Machine-learning estimates, not calculations

Cu3Au-type HfIr3 (111) on monoclinic TaSb2 (10-1) by surrogate r2SCAN+rVV10 -> work per unit area to separate the interface into two free surfaces 2.48 J m-2
face-centered cubic Al (100) on hexagonal AgCoO2 (0001) by surrogate r2SCAN+rVV10 (remark: this method failed a lab check: work of separation) -> work per unit area to separate the interface into two free surfaces 2.37 J m-2
cubic LaB6 (111) on hexagonal Re (0001) by surrogate r2SCAN+rVV10 -> work per unit area to separate the interface into two free surfaces 3.31 J m-2
orthorhombic PdSe2 (001) on hexagonal InGaO3 (11-20) by surrogate r2SCAN+rVV10 -> work per unit area to separate the interface into two free surfaces 0.58 J m-2
face-centered cubic Pd (110) on tetragonal Cu2ZnSnSe4 (100) by surrogate r2SCAN+rVV10 (remark: this method failed a lab check: work of separation) -> work per unit area to separate the interface into two free surfaces 2.48 J m-2
CaCu5-type ThIr5 (11-21) on orthorhombic GeF2 (101) by surrogate r2SCAN+rVV10 (remark: this method failed a lab check: work of separation) -> work per unit area to separate the interface into two free surfaces 2.39 J m-2
Fm-3m PaAs(100) on P63mc MoN(10-10) by surrogate r2SCAN+rVV10 -> work per unit area to separate the interface into two free surfaces 2.88 J m-2
tetragonal TaTe4 (100) on cubic RuAl (100) by surrogate r2SCAN+rVV10 -> work per unit area to separate the interface into two free surfaces 3.4 J m-2